Crystal  Symmetry  Theory  Density-of-states mass of conduction electrons [m_0]
trigonal SrAlGeH  P3m1  ML-r²SCAN  1.17
triclinic C$_{24}$H$_{20}$V$_6$O$_2$  P$\bar{1}$  ML-r²SCAN+rVV10  7.7
orthorhombic Ag$_2$CaScCl$_7$ (silver calcium scandium chloride)  Imm2  ML-r²SCAN  5.6
monoclinic CaO$_2$ (calcium oxide)  C2/c  ML-r²SCAN  4.2
monoclinic BaMg$_2$(PO$_4$)$_2$  P2$_1$/c  ML-r²SCAN  0.50
KV5O7  P21/c  ML-r²SCAN+U  8.4
cubic AlMoF$_6$ (aluminum molybdenum fluoride)  Fm$\bar{3}$m  ML-r²SCAN+U  2.8
LaBiO2I2  P4mm  ML-r²SCAN  0.46